Machine-learning estimates, not calculations

monoclinic HfO2 in P21/c, nearest-neighbour configuration of one Lu atom in place of a host Hf atom and Br occupying one O site by ML-predicted HSE06 (remark: shallow levels aren't counted) -> position of the -1/-2 level above the VBM 5.4 eV